Surrogate-model predictions

We ran surrogate r2SCAN+rVV10 on a lead(111) coating on graphite-structured carbon(0001) (remark: this method failed its lab check) and found that its ideal work of separation is 0.36 J/m2.